RhNiCuGe [No. 216] | ML-DFT-r2SCAN | imaginary part of the interband dielectric function at 3 eV 10.1